Surrogate-model predictions

{"formula": "4H-SiC", "sg": "P63mc", "case": "Sc on C's site next to Sc on Si's site", "xc": "estimated HSE06", "remark": "shallow levels aren't counted", "position of the 0/-1 level above the VBM [eV]": 1.87}